Compound; Method; Remark; W_sep [J/m^2]
Co(0001)/CaMoO4(001) (scheelite structure); ML-r²SCAN+rVV10; this method failed a lab check; 0.88
CuZn(110)/La2SiO5(100) (X1 oxyorthosilicate structure); ML-r²SCAN+rVV10; this method failed a lab check; 0.92
Ni(001) on LiYF4(112) (scheelite structure); ML-r²SCAN+rVV10; this method failed a lab check; 0.66
Ta(110)/PbWO4(101) (scheelite structure); ML-r²SCAN+rVV10; this method failed a lab check; 1.48
Y(0001) on TaN(001) (rock salt structure); ML-r²SCAN+rVV10; this method failed a lab check; 2.83
Au(111)/Y2Si2O7(111) (thortveitite structure); ML-r²SCAN+rVV10; this method failed a lab check; 0.64
Sb(0001)/SnO2-terminated BaSnO3(001) (cubic perovskite structure); ML-r²SCAN+rVV10; this method failed a lab check; 0.65
Sb(0001)/CaF2(111) (fluorite structure); ML-r²SCAN+rVV10; this method failed a lab check; 0.20
Re(0001)/Ta2C(01−12) (anti-CdI2 structure); ML-r²SCAN+rVV10; this method failed a lab check; 4.31
Rh(001)/B-terminated VB2(0001) (aluminium diboride structure); ML-r²SCAN+rVV10; this method failed a lab check; 5.20
Co(0001)/B-terminated ScB2(11−21) (aluminium diboride structure); ML-r²SCAN+rVV10; this method failed a lab check; 4.46
Sr(001)/BeAl2O4(101) (olivine structure); ML-r²SCAN+rVV10; this method failed a lab check; 1.32
Cu(111)/ZrSi(210) (FeB structure); ML-r²SCAN+rVV10; this method failed a lab check; 2.94
La(001) on Ta2Si(101) (CuAl2 structure); ML-r²SCAN+rVV10; this method failed a lab check; 2.89
Ir(111)/Sr-terminated SrHfO3(101) (orthorhombic perovskite structure); ML-r²SCAN+rVV10; this method failed a lab check; 1.03
Cr(110)/MoN(10−11) (δ-MoN structure); ML-r²SCAN+rVV10; this method failed a lab check; 4.09